Estimated by a model fitted to DFT

P on the Hf sublattice in the first coordination shell of a single Fe interstitial in monoclinic HfO2 was studied in surrogate HSE06, where its defect-pair binding energy for P_Hf(+1) + Fe_i(+2) → P_Hf–Fe_i(+3) equals 0.79 eV. Interstitial Li next to interstitial O in quartz (SiO2) (P3221) was studied in ML-predicted HSE06, where its Fermi-level-dependent binding energy at the conduction band's bottom equals 1.01 eV. Within surrogate HSE06, the nearest-neighbour pair of the O-on-C substitution and one K atom in place of a host Si atom in 3C-SiC (F-43m) is found to have a Fermi-level-dependent binding energy at mid-gap of 3.96 eV. Within ML-predicted HSE06, a nearest-neighbor pair of a Nb_Zr substitution and barium substituting for zirconium in monoclinic ZrO2 is found to have a binding energy (positive if they attract) (Ba_Zr(+1) + Nb_Zr(+1) → Ba_Zr–Nb_Zr(+2)) of 0.16 eV. Within ML-estimated HSE06, the Cu_i defect next to an extra Cr atom between lattice sites in silicon (remark: shallow levels aren't counted) is found to have a +2/+1 thermodynamic level below the CBM of 0.79 eV. Within ML-estimated HSE06, migration of interstitial germanium in Al2O3 (R-3c) (corundum, charge +2) is found to have a diffusion barrier of 2.4 eV. Within ML-estimated HSE06, the nearest-neighbour pair of the Be_i defect and a single Ga vacancy in wurtzite GaN is found to have a pair binding energy at total charge -1 of 5.42 eV. Within ML-predicted HSE06, the As_Ge substitutional defect and an extra Cl atom between lattice sites on neighbouring sites in diamond-cubic Ge is found to have a binding energy in the neutral charge state of 0.62 eV. The Te_O-H_i pair in cubic Y2O3 was studied in ML-predicted HSE06, where its binding energy for Te_O(+4) + H_i(+1) → Te_O–H_i(+5) equals -0.8 eV. B on Ga's site next to Y on Ga's site in β-Ga2O3 (C2/m) was studied in ML-HSE06, where its binding energy (positive if they attract) (between neutral defects) equals 0.37 eV. Li on Ga's site next to Ta on Ga's site in InGaZnO4 (P2/m) (an ordered alloy) was studied in ML-HSE06, where its binding energy when E_F lies at the valence band's top equals 0.12 eV.